Machine-learning estimates, not calculations

formula; theory; remark; work of separation [J/m²]
La(001) on Y-ended YB2(11−21) (aluminium diboride structure); ML-estimated r²SCAN+rVV10; this method has passed no lab check, and failed one on pairs that react; 1.7